Estimates from a network trained on simulations for materials that may not exist (not first-principles results):

compound; functional; remark; result
ZnO/InP interface; ML-r²SCAN with hybrid band edges; "a learned potential made the glass; this method failed a lab check"; conduction band offset ΔE_c (positive if lower in InP) 0.08 eV
Sc0.6In0.4O1.5/4H-SiC interface; ML-r²SCAN with hybrid band edges; "a learned potential made the glass; this method failed a lab check"; conduction band offset ΔE_c (positive if lower in 4H-SiC) -0.91 eV
P0.9Mg0.1N1.45/GaN interface; ML-r²SCAN with hybrid band edges; "a learned potential made the glass; this method failed a lab check"; conduction band offset ΔE_c (positive if lower in GaN) 2.82 eV
SiZrO4/SiGe interface; ML-r²SCAN with hybrid band edges; "a learned potential made the glass; this method failed a lab check"; conduction band offset ΔE_c (positive if lower in SiGe) 2.28 eV
La0.6Ta0.4O1.9/Si interface; ML-r²SCAN with hybrid band edges; "a learned potential made the glass; this method failed a lab check"; conduction band offset ΔE_c (positive if lower in Si) 1.65 eV
B0.9N0.1O1.6/GaN interface; ML-r²SCAN with hybrid band edges; "a learned potential made the glass; this method failed a lab check"; conduction band offset ΔE_c (positive if lower in GaN) 4.33 eV
Dy0.7Al0.3O1.5/GaSb interface; ML-r²SCAN with hybrid band edges; "a learned potential made the glass; this method failed a lab check; 4f levels left out"; conduction band offset ΔE_c (positive if lower in GaSb) 2.27 eV
amorphous P0.8B0.2O2.3 on Si3Ge; ML-r²SCAN with hybrid band edges; "a learned potential made the glass; this method failed a lab check"; conduction band offset ΔE_c (positive if lower in Si3Ge) 4.03 eV